Estimates, from a fitted model

For each compound: ML-estimated highest zone-centre phonon frequency [cm⁻¹]; ML-estimated formation enthalpy [eV per atom]; ML-estimated heat conductivity [W/(m K)]; ML-estimated Debye characteristic temperature [K]; ML-estimated volume per atom [Å³ per atom]
SrZr(SiO3)3: 1091, -3.36, 2.5, 558, 13.52
FePMoO7: 1222, -2.08, 3.1, 390, 13.46
SrSn(GeO3)3: 920, -2.19, 2.6, 416, 14.20
La2Li0.8Cu0.2O4: 674, -3.22, 2.5, 382, 13.81
HoAuC2 (P-6m2): 1390, -0.19, 15, 291, 14.76
SrAlSiF: 431, -1.78, 3.6, 390, 19.72
KMg4P3: 355, -0.81, 4.2, 386, 23.2
ZrMn3Cl6: 353, -1.54, 1.0, 213, 23.7
Ta2Ge17: 259, -0.05, 14, 331, 18.71
Co2Ag2O3: 602, -0.85, 9, 277, 12.16
EuVS4: 454, -1.37, 2.0, 244, 22.1
Sr3TiVBr5O20: 899, -1.21, 1.1, 293, 15.02
CsNb(GeO3)3 (P-6c2): 989, -2.19, 1.9, 379, 15.97
Sr3Yb3V8O27: 977, -2.96, 2.4, 392, 14.23
Ba6Al2C3Br6N8: 1770, -1.50, 1.3, 200, 23.3
SN0.92O0.08: 1338, 0.50, 2.7, 201, 17.60
As0.71Mg2P1.29O7: 1215, -2.65, 3.8, 627, 11.07
Fe2PbO4: 764, -1.52, 3.5, 303, 14.20
TaCsP4O13: 1294, -2.60, 2.4, 343, 15.27
Ge0.99Zr0.01Rh4Se8 (F-43m): 286, -0.48, 2.1, 252, 19.28
RbCsF2: 171, -2.88, 0.9, 197, 24.4
Sn0.4912Ge0.4912Te: 171, -0.24, 1.0, 168, 29.8
SnNb2O7: 906, -2.55, 3.2, 476, 12.41
Cu3SeS3Br (R3m): 360, -0.30, 1.0, 244, 20.1